Surrogate-model predictions for possibly hypothetical materials

formula	symmetry	theory	vibrational free energy at 600 K [meV per atom]
monoclinic CaHKO4Si	P2_1, #4	ML-r2SCAN	-4
cubic Al3HoO8Pb2	Pn-3m, #224	ML-r2SCAN	-59
tetragonal CuDyOSe	P4/nmm, #129	ML-r2SCAN	-152
trigonal BaO12PtRb4Ta	P312, #149	ML-r2SCAN	-111